Neural-network predictions for possibly hypothetical materials (not calculations).

- K6Te2Se (Immm), at 300 K: ML-r2SCAN+rVV10 isotopically pure lattice thermal conductivity 1.15 W/(m K)
- Bi6MnSe10 (R-3m, #166), T/K = 300: ML-r2SCAN+rVV10 isotopically pure lattice thermal conductivity 1.53 W/(m K)
- NiCo2O4 (Fd-3m, #227): ML-r2SCAN mean lattice thermal conductivity with one isotope of each element at 300 K by the Boltzmann equation in r2SCAN 66 W/(m K)
- PbSn2O6 (P-3m1, #164), temperature: 300: ML-r2SCAN mean lattice thermal conductivity with one isotope of each element at 300 K by the Boltzmann equation in r2SCAN 19.6 W/(m K)
- Na2ZnSnS4 (C2/c), temperature: 300: ML-r2SCAN mean lattice thermal conductivity with one isotope of each element at 300 K by the Boltzmann equation in r2SCAN 1.00 W/(m K)
- Ba2Cu2NpS5 (C2/m, #12), T/K = 300: ML-r2SCAN+rVV10 isotopically pure lattice thermal conductivity 2.62 W/(m K)
- Rb3Bi2V3O12 (C2/c, #15), temperature: 300: ML-r2SCAN mean lattice thermal conductivity with one isotope of each element at 300 K by the Boltzmann equation in r2SCAN 0.81 W/(m K)
- FeNd(SbO4)2 (I-4m2, #119), T/K = 300: ML-r2SCAN+U isotopically pure lattice thermal conductivity 3.3 W/(m K)
- AcAuO3 (P21/m, #11), T/K = 300: ML-r2SCAN isotopically pure lattice thermal conductivity 9.8 W/(m K)
- Li3BiSe3 (P213), temperature: 300: ML-r2SCAN+rVV10 mean lattice thermal conductivity with one isotope of each element at 300 K by the Boltzmann equation in r2SCAN 0.80 W/(m K)
- CdAl2SnSb4 (I-4), temperature: 300: ML-r2SCAN+rVV10 mean lattice thermal conductivity with one isotope of each element at 300 K by the Boltzmann equation in r2SCAN 10.6 W/(m K)
- CsAs (P4212): ML-r2SCAN+rVV10 mean lattice thermal conductivity with one isotope of each element at 300 K by the Boltzmann equation in r2SCAN 0.46 W/(m K)
- CaNiTi3S8 (R-3m), at 300 K: ML-r2SCAN+U isotopically pure lattice thermal conductivity 2.53 W/(m K)
- YSnF7 (P21/c), at 300 K: ML-r2SCAN isotopically pure lattice thermal conductivity 2.42 W/(m K)
- weberite-type Ho3TaO7, T/K = 300: ML-r2SCAN isotopically pure lattice thermal conductivity 2.59 W/(m K)
- ordered Zn0.5Mg0.5S (P3m1, #156), T/K = 300: ML-r2SCAN isotopically pure lattice thermal conductivity 18.6 W/(m K)
- Ba4ZrAs4 (P42/nmc, #137), T/K = 300: ML-r2SCAN+rVV10 isotopically pure lattice thermal conductivity 1.23 W/(m K)
- K3LaSb2O6 (P-3m1, #164), T/K = 300: ML-r2SCAN isotopically pure lattice thermal conductivity 1.64 W/(m K)
- MnO(SO4) (C2/c, #15): ML-r2SCAN mean lattice thermal conductivity with one isotope of each element at 300 K by the Boltzmann equation in r2SCAN 7.1 W/(m K)
- Al2HfO5 (Pnma, #62): ML-r2SCAN mean lattice thermal conductivity with one isotope of each element at 300 K by the Boltzmann equation in r2SCAN 7.9 W/(m K)
- Dy2Sn2O7 (Fd-3m, #227), T/K = 300: ML-r2SCAN isotopically pure lattice thermal conductivity 3.4 W/(m K)
- BeAlON (Pca21, #29), T/K = 300: ML-r2SCAN isotopically pure lattice thermal conductivity 68 W/(m K)
- ordered MgSn0.5Si0.5P2 (I-4, #82): ML-r2SCAN mean lattice thermal conductivity with one isotope of each element at 300 K by the Boltzmann equation in r2SCAN 19.1 W/(m K)
- MnPaF6 (R-3), at 300 K: ML-r2SCAN+U isotopically pure lattice thermal conductivity 2.10 W/(m K)